crystal & symmetry & case & functional & lattice thermal conductivity κ$_l$ in the absence of isotopic disorder [W/(m·K)] \\
\hline
Dy$_5$Zn$_5$As$_3$P$_2$O$_5$ & R-3m & calculated at 300 K & ML-r2SCAN+U & 5 \\
K$_5$Mo$_4$SbO$_{16}$ & C2/c & calculated at 300 K & ML-r2SCAN meta-GGA & 0.7 \\